Estimates, from a fitted model

# ML-estimated band gap [eV]
SnZnCu2Te3Se | 0.80
Mg0.85Hg0.15In2Te4 | 1.36
La2Ti2Se5S2 | 0.35
Gd5Y3O12 | 5.37
Zn4SiS6 | 3.60
Cu2CdSn0.95Ge0.05S4 (I-42m) | 1.41
Si0.77Sn0.23 | 0.81
Ba2SiTe2Se2 | 2.13